Estimates for ideal, clean interfaces

| formula | method | remark | work of separation [J/m²] |
|---|---|---|---|
| Cmcm CrB(010) on P4/nmm SmSF(001) | surrogate r²SCAN+rVV10 | this method failed a lab check: work of separation | 2 |
| HoRh(100)/MgSe2(100) junction | surrogate r²SCAN+rVV10 | this method failed a lab check: work of separation | 2.9 |
| Pm-3m TiIr3(111) on P63mc GaN(0001)B | surrogate r²SCAN+rVV10 | this method failed a lab check: work of separation | 2.9 |
| Au(110)/V6Si5(110) junction | surrogate r²SCAN+rVV10 | - | 2.8 |
| Zr3O(0001)/AlGaN2(100) [wurtzite (11-20)] junction | surrogate r²SCAN+rVV10 | this method failed a lab check: work of separation | 3.5 |
| IrGe(001)/CrB4(100) junction | surrogate r²SCAN+rVV10 | - | 3.9 |
| I4/mmm Pt2Si(100) on Pnma BiCuS2(001) | surrogate r²SCAN+rVV10 | this method failed a lab check: work of separation | 1.3 |
| P4/mmm CoPt(100) on P63mc GaN(11-20) | surrogate r²SCAN+rVV10 | this method failed a lab check: work of separation | 2.4 |